| formula | method | remark | separation work [J/m²] |
|---|---|---|---|
| Zr (0001) on top of YScO$_3$ (100) | ML-r²SCAN+rVV10 | this method failed a lab check | 2.2 |